Estimated by a model fitted to DFT

- I-4 Ni3P(110) on I-42m Cu2HgSiTe4(001): surrogate r²SCAN+rVV10 (remark: this method failed a lab check: work of separation) work of separation W_sep 1.12 J/m2
- Co (0001)/Y-terminated YB2 (11−21) stack: surrogate r²SCAN+rVV10 (remark: this method has passed no lab check, and failed one on pairs that react) work of separation W_sep 2.34 J/m2
- Immm Nb3B4(001) on P-421m BaSe3(001): surrogate r²SCAN+rVV10 (remark: this method failed a lab check: work of separation) work of separation W_sep 2.88 J/m2
- Pnma PdSi(011) on Pnma Ir3Si4(100): surrogate r²SCAN+rVV10 work of separation W_sep 3.3 J/m2
- P63/mmc Ho(10-11) on Fm-3m VN(100): surrogate r²SCAN+rVV10 work of separation W_sep 2.75 J/m2
- Ir (100) on a ZnGa2O4 (100) substrate: surrogate r²SCAN+rVV10 (remark: this method failed a lab check: work of separation) work of separation W_sep 2.43 J/m2
- Mo2N (001) on an YGa2 (0001) substrate: surrogate r²SCAN+rVV10 work of separation W_sep 2.56 J/m2
- R-3m Ti5Al2C3(0001) on P6222 NbSi2(0001): surrogate r²SCAN+rVV10 work of separation W_sep 4.45 J/m2
- Im-3m Cs(110) on Fd-3m LiGa(100): surrogate r²SCAN+rVV10 work of separation W_sep 0.59 J/m2
- R-3m As(0001) on P63/mmc AlTi4N3(0001): surrogate r²SCAN+rVV10 work of separation W_sep 2.89 J/m2
- Pt6Si5 (001) on a PbS (111) substrate: surrogate r²SCAN+rVV10 (remark: this method failed a lab check: work of separation) work of separation W_sep 0.84 J/m2
- NbGe2 (10-10) on a hexagonal C (0001) substrate: surrogate r²SCAN+rVV10 work of separation W_sep 0.8 J/m2
- AlB2 (10-11) on a cubic CuI (111)B substrate: surrogate r²SCAN+rVV10 (remark: this method failed a lab check: work of separation) work of separation W_sep 0.48 J/m2
- I4/mmm TiAl3(101) on Fm-3m ScAs(100): surrogate r²SCAN+rVV10 work of separation W_sep 1.74 J/m2
- hexagonal Co (0001) on a SrMg2Bi2 (10-11) substrate: surrogate r²SCAN+rVV10 (remark: this method failed a lab check: work of separation) work of separation W_sep 1.45 J/m2
- NaH (100) on a MgSe2 (100) substrate: surrogate r²SCAN+rVV10 work of separation W_sep 0.36 J/m2
- Sr3SiO (100) on an InGaP2 (100) [zincblende (110)] substrate: surrogate r²SCAN+rVV10 work of separation W_sep 1.06 J/m2
- I4/m Nb5Te4(110) on P-3m1 Ge2Sb2Te5(0001): surrogate r²SCAN+rVV10 (remark: this method failed a lab check: work of separation) work of separation W_sep 0.31 J/m2
- Ni (111)/Ta2Si (112) stack: surrogate r²SCAN+rVV10 (remark: this method has passed no lab check, and failed one on pairs that react) work of separation W_sep 4.67 J/m2
- Pt2Si (100) on a DyH2 (111) substrate: surrogate r²SCAN+rVV10 work of separation W_sep 2.63 J/m2
- Nb4O5 (100) on a ZrN (100) substrate: surrogate r²SCAN+rVV10 work of separation W_sep 3.2 J/m2
- Cu2O (110) on a SnS (100) substrate: surrogate r²SCAN+rVV10 work of separation W_sep 1.16 J/m2
- TaMoN (001) on a TaB2 (10-12) substrate: surrogate r²SCAN+rVV10 work of separation W_sep 3.25 J/m2
- TiC (100) on an In4Sn3O12 (01-1) substrate: surrogate r²SCAN+rVV10 (remark: this method failed a lab check: work of separation) work of separation W_sep 1.61 J/m2